Machine-learning estimates, not calculations

FeSe$_{2}$ (001) (Pnnm) deposited on LaRhO$_{3}$ (110) (Pnma) by estimated r2SCAN+rVV10 → work of separation W$_{sep}$ 1.56 J/m²
IrO$_{2}$ (101) (P4$_{2}$/mnm) deposited on Y$_{4}$C$_{5}$ (110) (Pbam) by estimated r2SCAN+rVV10 → work of separation W$_{sep}$ 3.25 J/m²
Pd(001) on Sr-ended SrZrO3(010) (orthorhombic perovskite structure) by estimated r2SCAN+rVV10 (remark: this method failed a lab check: a work of adhesion's change between two substrates) → work of separation W$_{sep}$ 1.3 J/m²
LaAlO$_{3}$ (10$\bar{1}$4) (R$\bar{3}$c) deposited on BaSb$_{2}$O$_{6}$ (10$\bar{1}$1) (P$\bar{3}$1m) by estimated r2SCAN+rVV10 → work of separation W$_{sep}$ 1.43 J/m²
Pd (001)/TiSi-terminated Ti$_{5}$Si$_{3}$ (10$\bar{1}$1) by estimated r2SCAN+rVV10 (remark: this method has passed no lab check, and failed one on pairs that react) → work of separation W$_{sep}$ 4.59 J/m²
Pm-3m LaB6(111) on Fm-3m CoSi2(111) by estimated r2SCAN+rVV10 → work of separation W$_{sep}$ 2.1 J/m²
Pm-3n Mo3Ga(111) on Pnma TaVO5(010) by estimated r2SCAN+rVV10 (remark: this method failed a lab check: work of separation) → work of separation W$_{sep}$ 2.07 J/m²
TaAs (101) (I4$_{1}$md) deposited on Nb$_{3}$B$_{4}$ (001) (Immm) by estimated r2SCAN+rVV10 → work of separation W$_{sep}$ 3.73 J/m²
Bi$_{2}$O$_{2}$Se (103) (I4/mmm) deposited on TmOI (001) (P4/nmm) by estimated r2SCAN+rVV10 → work of separation W$_{sep}$ 0.32 J/m²
Li (110)/CaMoO$_{4}$ (001) by estimated r2SCAN+rVV10 (remark: this method failed a lab check: a work of adhesion's change between two substrates) → work of separation W$_{sep}$ 1.21 J/m²
TiSi$_{2}$ (010) (Cmcm) deposited on RbI (100) (Fm$\bar{3}$m) by estimated r2SCAN+rVV10 (remark: this method failed a lab check: work of separation) → work of separation W$_{sep}$ 0.53 J/m²
NiAs (10$\bar{1}$0) (P6$_{3}$/mmc) deposited on Mg$_{3}$P$_{2}$O$_{8}$ (011) (P2$_{1}$/c) by estimated r2SCAN+rVV10 (remark: this method failed a lab check: work of separation) → work of separation W$_{sep}$ 0.35 J/m²